Estimates for ideal, clean interfaces

[ML-r²SCAN+rVV10] PtTe₂(0001)/ZrTe(101̄1) stack: separation work = 1.54 J/m2
[ML-r²SCAN+rVV10] NbAu₂(101̄0)/Tm(101̄0) stack: separation work = 3.84 J/m2
[ML-r²SCAN+rVV10] NiFe₂O₄(100) [spinel (110)]/ZnSe(110) stack: separation work = 1.21 J/m2
[ML-r²SCAN+rVV10] I4/mmm ZrH2(101) on C2/m TaSb2(10-1): separation work = 1.38 J/m2
[ML-r²SCAN+rVV10] WN(0001)/monoclinic BiVO₄(110) stack (remark: this method failed a lab check: work of separation): separation work = 2.31 J/m2
[ML-r²SCAN+rVV10] P-3m1 Ni2In3(0001) on R-3m YOF(0001) (remark: this method failed a lab check: work of separation): separation work = 0.33 J/m2
[ML-r²SCAN+rVV10] I4/mcm CoSn2(100) on P63/mmc Dy(10-11): separation work = 2.57 J/m2
[ML-r²SCAN+rVV10] AlGaN₂(010) [wurtzite (10-10)]/CaPtO₃(010) stack: separation work = 1.21 J/m2